Calculated results with some random noise added

Crystal; Symmetry; Case; Functional; Remark; Result
baddeleyite-type HfO2; -; substitutional Ca on the Hf site directly beside substitutional Ca on the Hf site; approximate HSE06; "the host may rearrange around Ca_Hf–Ca_Hf(0); the host may rearrange around Ca_Hf(0)"; binding energy of the complex formed via Ca_Hf(0) + Ca_Hf(0) → Ca_Hf–Ca_Hf(0) 0.22 eV
theta-Al2O3; C2/m; fluorine atom occupying an oxygen site next to a hydrogen atom at an interstitial site; approximate HSE06; -; binding energy for F_O(+1) + H_i(-1) → F_O–H_i(0) 0.99 eV
wurtzite AlN; -; vacancy left by a missing Al atom with Y on the Al sublattice as its nearest neighbour; approximate HSE06; "Y_Al–v_Al can rearrange into a lower defect; v_Al can rearrange into a lower defect"; reaction energy gain for Y_Al(0) + v_Al(-3) → Y_Al–v_Al(-3) 0.55 eV
bixbyite Y2O3; -; Ge on Y's site next to interstitial H; approximate HSE06; "some electrons of Ge_Y–H_i(-4) may be the host's own; some electrons of Ge_Y(-3) may be the host's own"; equilibrium binding energy at the conduction band's bottom -0.41 eV
β-Si3N4; -; empty Si lattice site immediately neighbouring one Ti atom in place of a host Si atom; approximate HSE06; "Ti_Si–v_Si(0) can rearrange into a lower defect; the host may rearrange around Ti_Si–v_Si(0); Ti_Si–v_Si can rearrange into a lower defect; v_Si can rearrange into a lower defect"; pair binding energy at total charge 0 0.83 eV
wurtzite GaN; P63mc; nearest-neighbour configuration of the Al_Ga substitutional defect and Al at a site normally held by Ga; approximate HSE06; -; neutral-state association energy -0.07 eV
silicon; -; substitutional As on the Si sublattice next to interstitial O; approximate HSE06; -; energy lowering upon pairing, As_Si(+1) + O_i(0) → As_Si–O_i(+1) 0.21 eV
Hf0.5Zr0.5O2 in hafnia's polar orthorhombic form, with Hf and Zr in alternate (001) planes; -; C on O's site next to Y on Hf's site; approximate HSE06; "the host may rearrange around C_O–Y_Hf(+3); the host may rearrange around C_O(+4)"; binding energy (Fermi level at mid-gap) 0.56 eV